Formula  Symmetry  Theory  Elastic stiffness C11 [GPa]
LaNF  C2/m  ML-r2SCAN  157
Ga12Zn4Y  Im-3  ML-r2SCAN  103
Ge2OF2  C2/m  ML-r²SCAN+rVV10  38
Sn6Ni3Cu3La6Ge16  P-1  ML-r2SCAN  141
Hf12Ni4Ba  R32  ML-r2SCAN  165
Sn14Ag6Te23As3Se12  I4/mmm  ML-r²SCAN+rVV10  85
ScAg2Cr2  Cm  ML-r2SCAN  139
Al4Nb3TaLa8N4  I-43m  ML-r²SCAN+rVV10  151
ZnPd4Si  Pnma  ML-r2SCAN  225
SnIn2Se  I-42d  ML-r²SCAN+rVV10  56
Sn4AgCoEu3O7  R-3c  ML-r2SCAN  120
UCuBa2O6  I4/mmm  ML-r2SCAN  196
GaAg7Sr2  P-4m2  ML-r2SCAN  68
AlHgAgSe3  Cm  ML-r²SCAN+rVV10  81
LaAuAl2  P21/m  ML-r2SCAN  141
Hg3Li4Ge3Sb5  Cmmm  ML-r²SCAN+rVV10  64
ZnPtBa3  P2_1/m  ML-r2SCAN  28
TaW2O4Te2  R3m  ML-r²SCAN+rVV10  260
NbFe3B4  Amm2  ML-r2SCAN  466
Ir14AgGa2Ti5  P3  ML-r2SCAN  471
Au9Ag2Ti10TaMg2  P6/mmm  ML-r2SCAN  221
MgB2O4  Fd-3m  ML-r2SCAN  343
In10Zn8YBa2  P-4m2  ML-r2SCAN  88
ScTiPt  Pnma  ML-r2SCAN  189
SnFeLaSrS6  Pc  ML-r²SCAN+U and HSE06  94
Zn3Ti2  P4/m  ML-r2SCAN  180
Mo2CrCuO8  C2/c  ML-r²SCAN+U  204
Ti8Cu3La3  Immm  ML-r2SCAN  124
Ga4NiHo2O10  P2_1/c  ML-r²SCAN+U  271
Mo4C2SbSe  Pbcm  ML-r2SCAN  229
ZnSrGe  P6_3/mmc  ML-r2SCAN  133
Ti3Hf2Pb5O15  Pmm2  ML-r2SCAN  217